Estimated by a model fitted to DFT

At the estimated HSE06 hybrid DFT level, As on Si's site next to Y on Si's site in alpha-quartz SiO2 (P3221) (remark: shallow levels aren't counted) shows a (+/2+) level relative to the valence band maximum of 0.18 eV. At the ML-predicted HSE06 hybrid DFT level, F at the O position adjacent to Ni in an interstitial position (F_{O}–Ni_{i}) in cuprite cuprous oxide (remark: shallow levels aren't counted) shows a (0/+) level relative to the valence band maximum of 0.87 eV. At the ML-predicted HSE06 hybrid DFT level, Ge at the Si position adjacent to Sb at the Hf position (GeSi–SbHf) in zircon-type hafnium silicate (remark: shallow levels aren't counted) shows a (4-/3-) level relative to the valence band maximum of 7.24 eV. At the ML-predicted HSE06 hybrid DFT level, Lu at the Hf position adjacent to vanadium in an interstitial position in monoclinic hafnium oxide (P21/c) (remark: shallow levels aren't counted) shows a (2-/-) level relative to the valence band maximum of 5.15 eV.